The (11-20) surface of AlN (space group P63mc) was studied in ML-r2SCAN, where its ionization potential equals 5.95 eV.

The (110) face of orthorhombic NaZn2AlO4 (space group Pmn2_1) was studied in ML-r2SCAN, where its ionization potential equals 5.46 eV.

Within ML-r2SCAN, the (11-2) surface of Ba4Sc2Hf2O11 (space group C2/c) is found to have an ionization potential of 4.60 eV.

The (110) surface of Na3Ga3N4 (space group I-42m) was studied in ML-r2SCAN, where its ionization potential equals 3.07 eV.

The (100) face of orthorhombic LaBiGa2O6 (space group Cmc2_1) was studied in ML-r2SCAN, where its ionization potential equals 6.13 eV.

The (10-17) surface of SrUO4 (space group R-3m) was studied in ML-r2SCAN, where its ionization potential equals 6.28 eV.

Within ML-r2SCAN, the (010) face of orthorhombic Y2FeSbO7 (space group Imma) is found to have an ionization potential of 5.04 eV.

The (011) face of orthorhombic La3PO3 (space group Pnma) was studied in ML-r2SCAN, where its ionization potential equals 2.95 eV.

The (010) face of monoclinic NdAgS2 (space group P2_1/c) was studied in ML-r2SCAN+rVV10 (remark: 4f levels left out), where its ionization potential equals 5.45 eV.

Within ML-r2SCAN, the (103) face of orthorhombic Na3Ca2AsO6 (space group Fddd) is found to have an ionization potential of 4.23 eV.

The (001) face of tetragonal SrIF (space group P4/nmm) was studied in ML-r2SCAN, where its ionization potential equals 7.11 eV.

The (0001) face of hexagonal PbGeMn2O6 (space group P6_3/m) was studied in ML-r2SCAN, where its ionization potential equals 4.14 eV.

The (01-12) face of trigonal Fe2Cr2Ge2O9 (space group P-3c1) was studied in ML-r2SCAN+U, where its ionization potential equals 5.15 eV.

The (100) surface of Sr3CaB8O16 (space group P-1) was studied in ML-r2SCAN, where its ionization potential equals 6.36 eV.

Within ML-r2SCAN, the (12-1) surface of Ca2LaTaO6 (space group P21/m) is found to have an ionization potential of 5.71 eV.

Within ML-r2SCAN, the (01-12) face of rhombohedral HgZr(RhO3)2 (space group R-3) is found to have an ionization potential of 5.10 eV.

The (112) face of tetragonal YAgF4 (space group I4_1md) was studied in ML-r2SCAN, where its ionization potential equals 6.51 eV.

Within ML-r2SCAN+rVV10, the (100) face of orthorhombic C4H3KO4 (space group Pbcm) is found to have an ionization potential of 5.61 eV.

Within ML-r2SCAN+rVV10, the (10-1) face of monoclinic CaSb2O4 (space group C2/m) is found to have an ionization potential of 5.52 eV.

Within ML-r2SCAN, the (112) face of tetragonal SrSmAlO4 (space group I4mm) (remark: 4f levels left out) is found to have an ionization potential of 5.20 eV.

The (010) surface of TiOIF (space group Cmcm) was studied in ML-r2SCAN+rVV10, where its ionization potential equals 6.11 eV.

The (001) face of tetragonal Li2CuVSe4 (space group P-42m) was studied in ML-r2SCAN+rVV10, where its ionization potential equals 4.57 eV.

Within ML-r2SCAN+rVV10, the (001) face of tetragonal AgZn2LaTe4 (space group P-42m) is found to have an ionization potential of 5.39 eV.

Within ML-r2SCAN, the (001) face of triclinic K2Sr3Li3GaRu3O13 (space group P-1) is found to have an ionization potential of 1.95 eV.

Within ML-r2SCAN, the (001) face of orthorhombic YPdO3 (space group P2_12_12_1) is found to have an ionization potential of 5.59 eV.

Within ML-r2SCAN+rVV10, the (101) face of tetragonal CrSCl (space group I4_1/a) is found to have an ionization potential of 6.43 eV.

The (010) face of orthorhombic BaZrO3 (space group Amm2) was studied in ML-r2SCAN, where its ionization potential equals 5.83 eV.

The (001) face of triclinic Mg8I2O15 (space group P-1) was studied in ML-r2SCAN, where its ionization potential equals 6.47 eV.

The (101) face of orthorhombic RbMgBi (space group Pnma) was studied in ML-r2SCAN, where its ionization potential equals 2.47 eV.

The (01-15) face of rhombohedral K2Pb(SeO3)2 (space group R-3m) was studied in ML-r2SCAN+rVV10, where its ionization potential equals 5.39 eV.

Within ML-r2SCAN, the (01-1) face of triclinic C16H13NO3S (space group P-1) is found to have an ionization potential of 5.42 eV.

Within ML-r2SCAN+rVV10, the (110) surface of Ga2GeTe (space group I-42d) is found to have an ionization potential of 4.84 eV.